Estimates, from a fitted model

Columns: ML-estimated bulk modulus [GPa]; ML-estimated heat of formation [eV/atom]; ML-estimated average atomic volume [Å³ per atom]; ML-estimated thermal conductivity k [W/(m K)]
AlSiN4Cl6: 9.6 -0.9 24.5 1.62
Fe2(SO3)3: 41.0 -1.5 12.93 2.79
YHS2: 40.4 -1.6 20.9 3.54
IrAlNaO4: 132 -2.0 10.81 4.18
CoY6TeS3O22: 109 -2.7 12.91 2.87
In0.539Nb3S2.4Se1.6: 102 -1.1 19.29 1.83
Al0.02Ga1.98Se3: 45.3 -0.8 24.6 1.79
RhGdO3: 191 -2.5 11.63 4.78